Estimated by a model fitted to DFT

At the ML-HSE06 level, As on Hf's site next to Lu on Hf's site in o-HfO2 (Pca21) shows a binding energy when E_F lies at mid-gap of 0.37 eV. At the ML-estimated HSE06 level, a nearest-neighbor pair of F replacing a C atom and F in place of one C atom in 4H-SiC (remark: shallow levels aren't counted) shows a +4/+2 charge-state transition energy above the VBM of 0.7 eV. At the surrogate HSE06 level, the Na_Al-P_Al pair in 2H-AlN shows a binding energy (positive if they attract) (Na_Al(-2) + P_Al(0) → Na_Al–P_Al(-2)) of 0.61 eV. At the surrogate HSE06 level, B occupying one Al site next to the Cr interstitial in α-Al2O3 (remark: shallow levels aren't counted) shows a ε(-1/-2) − E_V of 7.02 eV.